Estimates, from a fitted model

For each compound: ML-estimated optical dielectric constant; ML-estimated volume per atom [Å^3]
Ba2MgS3: 4.61, 27.5
Ga6Cd4S13: 5.2, 22.5
LuAg3Ge2O7: 3.83, 13.84
AuCoICl: 6.0, 24.7
SnSm2O5: 4.01, 14.30
Zr0.8Y0.2S1.9: 7.6, 22.7
P2WO6: 3.10, 13.53
MoCrLi2O6: 4.00, 11.36
GeC: 7.3, 11.92
As0.78P0.22: 14.1, 21.7
SnBe2SiN4: 4.79, 9.61
InTlO2: 5.8, 15.90
ZrAg3Cl7: 3.67, 24.4
Sm2Ni0.1SeO1.9: 5.3, 18.45
PtAg2F6: 2.95, 14.01
Ca0.95Sr0.05Se: 4.92, 26.2
Cs2.85K0.15Bi2: 8.5, 50.9
Li2.82Pt0.18As: 7.4, 15.48
Te0.95S0.05Se2: 13.6, 28.4
Sm4K2SeS6: 5.2, 27.1
Zn3Mn3La8N2O26: 4.72, 12.29
AsCl5 (C2/c): 3.40, 28.7
Fe4LuP12: 20.0, 13.73
trigonal Cu2CaF6 (No. 162): 2.20, 12.65
TlCd2F5: 2.75, 15.92
FeTa2S5: 17.6, 18.35
PtAg3I7: 7.4, 33.1
Ge2Fe2Te4Se: 14.0, 24.9
Hf0.39Y0.61O1.9: 3.99, 12.92
W0.9Mo0.1O3: 5.5, 13.87
Cd0.377Fe1.073In1.1Sn0.45O4: 4.23, 12.33
Fe12Cd2Sr2O22: 5.3, 11.38